Estimates, from a fitted model

Columns: ML-estimated coefficient of linear thermal expansion [10⁻⁶/K]; ML-estimated formation enthalpy [eV/atom]; ML-estimated heat conductivity [W/m·K]; ML-estimated highest phonon frequency [wavenumbers]; ML-estimated modulus of rigidity [GPa]
Hf₃Te₄ (Immm) is 11.2 -0.9 4.13 190 37.6
GaZnLaO₄ (R3̄m) is 9.2 -2.7 3.86 710 54
Cr₀.₈₆Fe₀.₁₄ is 10.1 0.08 11.8 340 112
La₀.₃Ho₀.₇ is 9.8 -0.06 8.6 130 20.0
VBe₂N₃ is 7.3 -1.0 18.3 960 105
Na3.8K0.2SnO3 is 21.8 -1.6 2.21 570 19.0
Hf₂CN is 6.7 -1.6 61 600 199
TiC₀.₅₇N₀.₄₃ is 8.6 -1.4 45.0 670 200
TiSrF₆ is 10.8 -3.8 2.02 650 26.4
Pd₃Ta₄Fe₂F₃₀ is 17.4 -2.8 1.53 720 14.5
SiC₄S₄ is 19.5 0.13 4.62 1700 6.3
Tb₀.₂₉MnCa₀.₇₁O₃.₀₃₆ is 11.0 -2.7 2.75 700 103
BHoMoO₆ is 8.5 -2.8 3.16 1300 49.3
Tm₀.₉₆S₀.₇Te₀.₃ is 12.7 -2.0 14.8 300 42.3
Rb₃N is 39.9 0.08 1.26 280 3.31
GaNaSe₂ is 20.7 -1.0 1.62 260 14.1
Pb₀.₉Cd₀.₁Te is 20.6 -0.36 1.19 46 22.6
Ti₀.₈₆₇₃Si₀.₀₁₇₇Cr₀.₁₁₂O₀.₀₀₁₈ is 9.5 -0.05 8.1 330 47.7
FeGe₄ is 16.1 -0.03 9.6 270 61
FeMg₂F₆ is 11.7 -3.4 4.08 550 47.6
Al₀.₉₂₇Te₀.₉Se₀.₁ is 15.7 -0.56 3.10 400 17.2
CuCa₂P₂ is 14.8 -1.0 3.04 340 42.7
Sc2PI3 is 19.2 -1.5 1.70 340 15.5
Mg₂.₉₉Y₀.₀₁Sb₀.₈Bi₁.₂ is 20.9 -0.40 1.20 240 14.3
NbCuSb is 11.4 -0.24 9.8 250 56
HfSi₀.₉₄₀₈Sb₀.₀₁₉₂ (Fm3̄m) is 8.9 -0.9 22.5 420 96
Co₃N₂ is 11.4 0.00 9.8 650 76
Ba₂S₃O₁₁ is 22.3 -2.3 1.88 1300 17.6
Y₂.₉₇Ca₀.₀₃GaO₆ is 10.3 -3.5 4.21 680 67
CoMoN2 is 7.8 -0.29 32.7 730 130
IBr3 is 43.5 -0.16 0.76 240 5.3
Fe₄Mg₂K₃Cl₁₈ is 22.6 -1.6 1.57 370 8.3